According to ML-r²SCAN, scandium hafnium phosphide (Sc3HfP4) [Cmcm] has a rms Fermi velocity of 7.34 ×10⁵ m/s.

At the ML-r²SCAN level, MnCuGa [P63/mmc] shows a rms Fermi velocity of 5.14 ×10⁵ m/s.

According to ML-r²SCAN, the Ti-Pd-Au compound TiPd6Au2 [Fmmm] has a rms Fermi velocity of 5.24 ×10⁵ m/s.

At the ML-r²SCAN level, Gd4GeAsZr2 [P2/m] shows a rms Fermi velocity of 2.87 ×10⁵ m/s.